These calculated values have been blurred a little, so none is exact

formula  space group  case  method  remark  result
monoclinic HfO2  P21/c  Lu replacing a Hf atom paired with substitutional Si on the Hf sublattice  approximate HSE06  some electrons of Lu_Hf–Si_Hf(-2) may be the host's own; some electrons of Lu_Hf–Si_Hf(-3) may be the host's own  -2/-3 thermodynamic level below the CBM 0.47 eV
4H-SiC  -  Sc on the Si sublattice with P occupying one Si site as its nearest neighbour  approximate HSE06  -  binding energy (attraction positive) for P_Si(+1) + Sc_Si(-1) → P_Si–Sc_Si(0) 0.37 eV